Formula  Functional  Remark  Result
film of TaB2(10-11) [P6/mmm] on InGa3N4(010) [Cm] [wurtzite (11-20)]  ML-r2SCAN+rVV10 with HSE06 band edges  this method failed a lab check  n-type Schottky barrier 0.1 eV
HgCdS (18.75% Hg)/InPSb (31.25% Sb) heterojunction, pseudomorphic on GaSb(001)  ML-HSE06 + spin-orbit coupling  this method failed a lab check  VBO (first layer − the second layer) -1.1 eV